Estimates for ideal, clean interfaces

| Compound | Functional | Remark | Work of interfacial separation per unit area [J m⁻²] |
|---|---|---|---|
| film of CoAl(110) on ilmenite-type MgTiO3(0001) | surrogate r2SCAN+rVV10 | this method failed a lab check: a work of adhesion's change between two substrates | 0.76 |